Estimated by a model fitted to DFT

film of Nb2B3 (111) on TiTc (110) | estimated r2SCAN+rVV10 | work of separation W_sep: 4.35 J/m2
K (110) bonded to orthorhombic perovskite-type LaGaO3 (010) | estimated r2SCAN+rVV10 (remark: this method failed a lab check: a work of adhesion's change between two substrates) | work of separation W_sep: 1.69 J/m2
film of Sm (0001) on TiRe (100) | estimated r2SCAN+rVV10 | work of separation W_sep: 4.06 J/m2
Fddd TiSi2(001) on Cmcm LaRh(010) | estimated r2SCAN+rVV10 | work of separation W_sep: 2.29 J/m2
film of TiB (101) on YIr2 (100) | estimated r2SCAN+rVV10 | work of separation W_sep: 4.14 J/m2
film of PrH2 (110) on CoB (210) | estimated r2SCAN+rVV10 | work of separation W_sep: 2.3 J/m2
film of TiGe2 (010) on FeSi (110) | estimated r2SCAN+rVV10 (remark: this method failed a lab check: work of separation) | work of separation W_sep: 2.75 J/m2
P63/mcm Hf5Al3N(10-10) on F-43m AlP(110) | estimated r2SCAN+rVV10 (remark: this method failed a lab check: work of separation) | work of separation W_sep: 1.99 J/m2